RuSb–ZnSe(001) interface
functional: ML-r2SCAN
interfacial energy: 0.93 J m-2

film of Pt(001) on CeO2(111) (fluorite structure)
functional: ML-r²SCAN+rVV10 with HSE06 band edges
barrier height ΦBn: 0.96 eV

Co7CaF16 (space group I422)
functional: ML-HSE06
high-frequency dielectric constant ε∞: 2.40

LaGaO2S (space group P3m1)
functional: ML-r2SCAN
ΔHf: -2.54 eV atom⁻¹

Ga2Sc2MgO7 (space group P63mc)
functional: ML-r2SCAN
ΔHf: -2.96 eV atom⁻¹

ScRuGd (space group P4/nmm)
functional: ML-r2SCAN
predicted E_gap: 0.00 eV

Ti6Be2Fe2Ni27Pt3 (space group R3m)
functional: ML-r2SCAN
B0: 219 GPa

AgSbTe3 (space group P-1)
functional: ML-r2SCAN
remark: without LO-TO splitting
maximum zone-center phonon frequency (no LO-TO splitting): 168 cm⁻¹

Sn7Ti6O26 (space group C2/c)
functional: ML-r2SCAN
predicted E_gap: 2.70 eV

CdAl2GeN4 (space group I-42m)
functional: ML-r2SCAN
remark: without LO-TO splitting
maximum zone-center phonon frequency (no LO-TO splitting): 767 cm⁻¹

Ta2SiC (space group P63/mmc)
functional: ML-PBEsol + SOC
resistivity ρ at 300 K: 21.4 μΩ·cm

PuBeS4 (space group C2/m)
functional: ML-r²SCAN and HSE06
high-frequency dielectric constant ε∞: 8.2

VYSe2 (space group R-3m)
functional: ML-r2SCAN
resistivity ρ at 300 K: 61 μΩ·cm

Nb8SrBa2B4O33 (space group R-3)
functional: ML-r2SCAN
G: 40.1 GPa

interface between HfSr and a-ZrO2
functional: ML-r2SCAN
remark: a learned potential made the glass
ideal work of separation with unrelaxed surfaces: 3.11 J m-2

Cu7Co7Cd2As16N32 (space group I-4)
functional: ML-PBEsol
ΔHf: 0.17 eV atom⁻¹